Estimated by a model fitted to DFT

At the ML-estimated r²SCAN+rVV10 level, Pm-3m ScAl3(110) on Ima2 Sr2In2O5(100) (remark: this method failed a lab check: work of separation) shows a work of separation of 3.5 J/m².
At the ML-estimated r²SCAN+rVV10 level, the hexagonal Re(10-11)/fcc Ag(111) interface shows a work of separation of 3.4 J/m².
According to ML-estimated r²SCAN+rVV10, P63/mmc Pt2B(0001) on Cmcm Pd3S(111) has a work of separation of 3.1 J/m².
At the ML-estimated r²SCAN+rVV10 level, the hexagonal ZnO(10-10)/wurtzite-stannite Cu$_{2}$MgSiSe$_{4}$(110) interface shows a work of separation of 0.7 J/m².
At the ML-estimated r²SCAN+rVV10 level, the cubic HfW$_{2}$(110)/skutterudite CoSb$_{3}$(110) interface (remark: this method failed a lab check: work of separation) shows a work of separation of 3.6 J/m².
At the ML-estimated r²SCAN+rVV10 level, the monoclinic As$_{2}$Se$_{3}$(010)/chalcopyrite CuInTe$_{2}$(110) interface shows a work of separation of 0.3 J/m².
At the ML-estimated r²SCAN+rVV10 level, the α-Ga(100)/AlB2-type YSi$_{2}$(10-11) interface shows a work of separation of 1.3 J/m².
According to ML-estimated r²SCAN+rVV10, the rhombohedral Ti$_{5}$Al$_{2}$C$_{3}$(0001)/trigonal La$_{2}$O$_{3}$(0001) interface (remark: this method failed a lab check: work of separation) has a work of separation of 2.2 J/m².